Estimates for ideal, clean interfaces

- NdTe(100) deposited on BAs(110): ML-predicted r2SCAN+rVV10 (remark: this method failed a lab check: work of separation) work of separation 1.1 J/m²
- LaSn3(100) deposited on ZrMo2(100): ML-predicted r2SCAN+rVV10 work of separation 3.31 J/m²
- P-62m TaN(11-20) on P42/mnm RuO2(110): ML-predicted r2SCAN+rVV10 work of separation 1.36 J/m²
- WC(10-10) deposited on ErSb(100): ML-predicted r2SCAN+rVV10 work of separation 2.07 J/m²
- Pnma ScAlO3(100) on Fm-3m CsF(110): ML-predicted r2SCAN+rVV10 work of separation 0.84 J/m²
- NbIr(101) deposited on Ru7B3(0001): ML-predicted r2SCAN+rVV10 work of separation 5.13 J/m²
- Ti2InN(0001) deposited on ThN(100): ML-predicted r2SCAN+rVV10 work of separation 2.39 J/m²
- In(101) deposited on Zr3O(11-23): ML-predicted r2SCAN+rVV10 work of separation 2.65 J/m²
- VN(100) deposited on NdPt2(100): ML-predicted r2SCAN+rVV10 work of separation 2.05 J/m²
- Pd2Ge(10-10) deposited on hexagonal Co(10-11): ML-predicted r2SCAN+rVV10 work of separation 3.43 J/m²
- NdZn(111) deposited on NbPd3(101): ML-predicted r2SCAN+rVV10 work of separation 3.62 J/m²
- Pm-3m NdZn(110) on I-42d CuGaTe2(110): ML-predicted r2SCAN+rVV10 (remark: this method failed a lab check: work of separation) work of separation 1.58 J/m²
- cubic C(111) deposited on rhombohedral MoS2(0001): ML-predicted r2SCAN+rVV10 work of separation 0.88 J/m²
- PdAs2(111) deposited on LaOF(101): ML-predicted r2SCAN+rVV10 (remark: this method failed a lab check: work of separation) work of separation 1.06 J/m²
- monoclinic HfZrO4(001) [ferroelectric hafnia (100)] deposited on CaSO4(010): ML-predicted r2SCAN+rVV10 work of separation 0.74 J/m²
- FePt(101) deposited on Sc2O2S(0001): ML-predicted r2SCAN+rVV10 (remark: this method failed a lab check: work of separation) work of separation 0.96 J/m²
- Ni(100) deposited on ZrRu(111): ML-predicted r2SCAN+rVV10 work of separation 4.27 J/m²
- R32 Ni3Se2(10-11) on I-4 ZnIn2Se4(001): ML-predicted r2SCAN+rVV10 (remark: this method failed a lab check: work of separation) work of separation 0.92 J/m²
- HoMg(110) deposited on monoclinic BiVO4(010): ML-predicted r2SCAN+rVV10 (remark: this method failed a lab check: work of separation) work of separation 3.28 J/m²
- Ti2N(210) deposited on HfH2(101): ML-predicted r2SCAN+rVV10 work of separation 2.82 J/m²
- CoSn2(101) deposited on AgAlTe2(101): ML-predicted r2SCAN+rVV10 (remark: this method failed a lab check: work of separation) work of separation 0.62 J/m²
- RbHoS2(0001) deposited on Mg3Sb2(0001): ML-predicted r2SCAN+rVV10 work of separation 0.5 J/m²
- PdCu3(111) deposited on hexagonal CdSe(0001)A: ML-predicted r2SCAN+rVV10 (remark: this method failed a lab check: work of separation) work of separation 1.08 J/m²
- Hf2S(10-10) deposited on Ni2In3(0001): ML-predicted r2SCAN+rVV10 work of separation 2.07 J/m²
- Sr4As2O(001) deposited on GdNbO4(110): ML-predicted r2SCAN+rVV10 work of separation 1.37 J/m²
- hexagonal NbN(10-10) deposited on InN(11-20): ML-predicted r2SCAN+rVV10 (remark: this method failed a lab check: work of separation) work of separation 1.08 J/m²
- Fm-3m Cs2PbCl6(100) on Fd-3m Ca2Ta2O7(100): ML-predicted r2SCAN+rVV10 work of separation 0.69 J/m²
- Pt2Te3(0001) deposited on In(101): ML-predicted r2SCAN+rVV10 work of separation 0.56 J/m²
- Sr3BiN(110) deposited on cubic LaAlO3(110): ML-predicted r2SCAN+rVV10 work of separation 0.75 J/m²
- PtCoO2(01-12) deposited on LiPd(10-10): ML-predicted r2SCAN+rVV10 work of separation 2.6 J/m²
- R-3m KLuS2(10-14) on P213 RuSi(110): ML-predicted r2SCAN+rVV10 work of separation 0.87 J/m²
- Pd4Se(100) deposited on Nb(110): ML-predicted r2SCAN+rVV10 work of separation 4.67 J/m²